Task: estimate the ML-r2SCAN result for rhombohedral Hf15Zn3N10 (space group R3m).
Answer: mean ε2 over 800–2500 nm (interband only, no Drude term) 42.2

Task: estimate the ML-r2SCAN+rVV10 result for Cs2CoMnS4 (space group Fddd).
Answer: cohesive energy with SOC 3.84 eV atom⁻¹